formula  functional  remark  dens. [g/cm^3]
amorphous 75ZnO–18.1Ga2O3–6.9Al2O3 (mol%)  ML-r2SCAN+rVV10  a learned potential made the glass  5.08